Surrogate-model predictions for possibly hypothetical materials (not first-principles results):

At the ML-r2SCAN level, amorphous SiO2/HfO2 with an oxide layer of 75% Gd and 25% W (remark: a learned potential made the glass; this method failed a lab check; the HfO2 is largely crystalline) shows a Vth change of -0.310 V. At the ML-r²SCAN+rVV10 level, (Al2O3)0.366(GeO2)0.448(Na2O)0.127(TiO2)0.06 glass (remark: a learned potential made the glass) shows a formation energy E_f of -2.59 eV atom⁻¹.